Surrogate-model predictions for real and hypothetical materials (not first-principles results):

ML-HSE06 + SOC run on Mg0.625Zn0.375S/ZnTe0.3125Se0.6875 interface, pseudomorphic on ZnS(001) (remark: this method failed a lab check) finished: electron barrier from the first layer into the second = -0.22 eV
ML-HSE06 + SOC run on In0.625Al0.375As/In0.6875Ga0.3125As0.375P0.625 on Al0.125Ga0.875Sb(110) (remark: this method failed a lab check) finished: electron barrier from the first layer into the second = -0.23 eV